Q: What does ML-r²SCAN+rVV10 give for monolayer WS2 on Ag(110)?
A: The work of adhesion W_adh for rigid separation is 0.70 J/m2.

Q: What does ML-r²SCAN+rVV10 give for MgCl2 in bilayer form (remark: this method failed a lab check)?
A: The interlayer separation energy is 0.168 J/m2.

Task: estimate the ML-DFT (r2SCAN) result for the (110) surface of Hf24Ti7OsO64 [Cm].
Answer: γ_surf 1.43 J/m2

Task: estimate the ML-r²SCAN with HSE06 band edges result for interstitial H in Ba2LaSbO6 [R-3] (in the growth that favours it most) (remark: further charges may be stable).
Answer: formation energy (EF = Eg/2) 1.24 eV

Q: What does ML-DFT (r2SCAN) give for amorphous Ni84W16 oxynitride with 38% N (remark: a learned potential made the glass)?
A: The ε(0) is 15.0.

Q: What does ML-DFT (r2SCAN) give for the a-Al2O3/crystalline TaZrC2 interface (remark: a learned potential made the glass; this method failed a lab check)?
A: The Φm,eff is 3.80 eV.

Task: estimate the ML-r²SCAN+rVV10 result for the Bi(0001)–BP(110) (zinc blende type) interface (remark: this method failed a lab check).
Answer: work of separation (WoS) 0.57 J/m2

Q: What does ML-r²SCAN+U give for ZnMnTe3O12 [P21/c]?
A: The K0 is 94 GPa.

Task: estimate the ML-DFT (r2SCAN) result for K2MnTe2 [Ibam].
Answer: low-frequency dielectric constant 7.2

Task: estimate the ML-DFT (r2SCAN) result for CoTa2Te4 [C2/m].
Answer: G-modulus 42.1 GPa

Q: What does ML-DFT (r2SCAN) give for La4Al3Ir4Au3 [I4/mmm]?
A: The K0 is 100 GPa.

Q: What does ML-DFT (r2SCAN) give for Nb3Sb4Os [P4/mmm]?
A: The K0 is 125 GPa.

Q: What does ML-HSE06 + SOC give for In0.1875Al0.125Ga0.6875N/AlxGa1−xN (x = 0.3125) on GaN(0001) (remark: this method failed a lab check)?
A: The VBM of In0.1875Al0.125Ga0.6875N relative to Al0.3125Ga0.6875N is 0.35 eV.

Q: What does ML-DFT (r2SCAN) give for GdCoB [P4/nmm]?
A: The intraband plasma frequency is 3.40 eV.

Q: What does ML-r²SCAN+rVV10 give for Cs4Hf5O12 [P-3m1]?
A: The average electron effective mass is 0.89 m_0.

Task: estimate the ML-r²SCAN with HSE06 band edges result for VPd3 deposited on BeTe(110) (remark: this method failed a lab check).
Answer: electron barrier height 1.84 eV

Q: What does ML-HSE06 + SOC give for HgxMg1−xSe (x = 0.125)/Ge on InP(110) (remark: this method failed a lab check)?
A: The VBM of Hg0.125Mg0.875Se relative to Ge is -2.03 eV.

Q: What does ML-r²SCAN+U give for Co2NiV3(PO4)6 [P1]?
A: The average electron effective mass is 28 m_0.

Task: estimate the ML-DFT (r2SCAN) result for the a-ZrO2/Re3W interface (remark: a learned potential made the glass).
Answer: work of adhesion Wad for rigid separation 3.00 J/m2

Task: estimate the ML-DFT (r2SCAN) result for ScNb2Co9 [R-3m].
Answer: predicted band gap Eg 0.00 eV

Task: estimate the ML-DFT (r2SCAN) result for BaGa2Al2 [P4/nmm].
Answer: K0 55 GPa

Task: estimate the ML-DFT (r2SCAN) result for Zn15Fe2Ni12Ag3 [P4/mmm].
Answer: ΔHf -0.15 eV per atom

Q: What does ML-DFT (r2SCAN) give for SiO2/HfO2 (amorphous, oxide dipole layer with Cs/Mg = 75/25) (remark: a learned potential made the glass; this method failed a lab check; the HfO2 is largely crystalline)?
A: The gate threshold voltage shift is -1.871 V.

Q: What does ML-DFT (r2SCAN) give for Zn2TaN3 [C2/c]?
A: The K0 is 147 GPa.